Surrogate-model predictions

- tetragonal zirconia, Sb diffusing interstitially, -1 charge state: ML-r2SCAN migration barrier 0.93 eV
- alpha-alumina, Be(Al)–V(Al): estimated HSE06 (remark: shallow levels aren't counted) trap level Et − Ev (+/0) 1.11 eV
- alpha-quartz SiO2 in P3221, interstitial K next to interstitial O: ML-predicted HSE06 (remark: shallow levels aren't counted) donor ionization energy (+/0) 5 eV
- HfZrO4 (HZO) in Pc, La(Zr)–C(i), atomically ordered alloy: ML-HSE06 pair binding energy (neutral pair from neutral constituents, positive = bound) 2.96 eV
- baddeleyite-type hafnium oxide, Na(Hf)–V(O): ML-estimated HSE06 pair binding energy (Na(Hf) (q = -3) + V(O) (q = +1) ⇌ (Na(Hf)–V(O)) (q = -2), positive = bound) 1.46 eV